Calculated results with some random noise added

Task: estimate the approximate HSE06 result for a N-for-C substitution neighboring a Mg-for-Si substitution in 4H-silicon carbide in P63mc.
Answer: association energy (positive means attraction) for EF at the CBM 1.82 eV

Task: estimate the approximate HSE06 result for a F interstitial defect neighboring a Hf-for-In substitution in IGZO (InGaZnO4) in P2/m (an ordered alloy) (remark: Hf_In–F_i(+2) can rearrange into a lower defect; Hf_In–F_i can rearrange into a lower defect; F_i(+1) can rearrange into a lower defect; F_i can rearrange into a lower defect).
Answer: association energy (positive means attraction) for (Hf_In-F_i)^•• formed from Hf_In^• + F_i^• 0.18 eV

Task: estimate the approximate HSE06 result for N on O's site next to Ta on Zr's site in monoclinic ZrO2 in P21/c (remark: N_O–Ta_Zr(+8) may not be converged).
Answer: association energy (positive means attraction) for Fermi level at the host's own trapped hole's level -0.59 eV

Q: What does approximate HSE06 give for S on O's site next to interstitial Cu in monoclinic HfO2 in P21/c (remark: a level of S_O–Cu_i may be missing)?
A: The association energy (positive means attraction) for (S_O-Cu_i)^•• formed from S_O^× + Cu_i^•• is 0.57 eV.

Q: What does approximate HSE06 give for a H interstitial defect neighboring a vacant Si site in beta-silicon nitride (remark: v_Si can rearrange into a lower defect)?
A: The association energy (positive means attraction) for EF at midgap is 4.46 eV.

Q: What does approximate HSE06 give for C on O's site next to Ca on Ga's site in beta-Ga2O3 in C2/m?
A: The association energy (positive means attraction) for (C_O-Ca_Ga)′′ formed from C_O′ + Ca_Ga′ is -1.03 eV.

Q: What does approximate HSE06 give for Mg on Zn's site next to S on O's site in wurtzite ZnO in P63mc?
A: The (2+/0) charge transition level above the VBM is 0.02 eV.

Q: What does approximate HSE06 give for W on Hf's site next to interstitial H in HfZrO4 in Pc (an ordered alloy)?
A: The (3+/2+) charge transition level above the VBM is 2.59 eV.

Task: estimate the approximate HSE06 result for Hf on Al's site next to S on N's site in wurtzite AlN in P63mc.
Answer: association energy (positive means attraction) for (Hf_Al-S_N)^•• formed from Hf_Al^• + S_N^• -1.69 eV

Q: What does approximate HSE06 give for Sn on In's site next to a vacancy of P in zinc-blende InP in F-43m?
A: The association energy (positive means attraction) for (Sn_In-Va_P)^× formed from Sn_In^• + Va_P′ is 0.72 eV.

Q: What does approximate HSE06 give for a N-for-O substitution in rhombohedral lanthanum aluminate?
A: The (3+/0) charge transition level below the CBM is 3.94 eV.

Q: What does approximate r²SCAN give for Va_Si-mediated Ge_Si diffusion in orthorhombic nickel monosilicide in Pnma?
A: The migration barrier along [0 1 0] is 1.25 eV.